## TiNiC2 [P4/mmm], V_Ni⁰, Ni-rich
ML-r²SCAN results
formation energy: 1.22 eV